Predictions of a model fitted to DFT for possibly hypothetical materials (not simulated directly).

K₀.₅Ag₀.₅NbO₃/NaNbO₃ heterostructure grown on PrScO₃(001); an ML model of a dielectric-dependent hybrid + SOC (remark: this method failed a lab check); electron barrier from K₀.₅Ag₀.₅NbO₃ into NaNbO₃ 0.2 eV
SrZr₀.₂₅Ge₀.₇₅O₃/Sr₀.₅Pb₀.₅TiO₃ heterostructure grown on LaInO₃(001); an ML model of a dielectric-dependent hybrid + SOC (remark: this method failed a lab check); electron barrier from SrZr₀.₂₅Ge₀.₇₅O₃ into Sr₀.₅Pb₀.₅TiO₃ -0.6 eV
K₀.₅Ag₀.₅TaO₃/SrHfO₃ heterostructure grown on SrTiO₃(001); an ML model of a dielectric-dependent hybrid + SOC (remark: this method failed a lab check); electron barrier from K₀.₅Ag₀.₅TaO₃ into SrHfO₃ 2.3 eV
Ba₀.₅Pb₀.₅SnO₃/Ba₀.₅Sr₀.₅Sn₀.₇₅Ge₀.₂₅O₃ heterostructure grown on K₀.₅Ag₀.₅NbO₃(001); an ML model of a dielectric-dependent hybrid + SOC (remark: this method failed a lab check); electron barrier from Ba₀.₅Pb₀.₅SnO₃ into Ba₀.₅Sr₀.₅Sn₀.₇₅Ge₀.₂₅O₃ -0.3 eV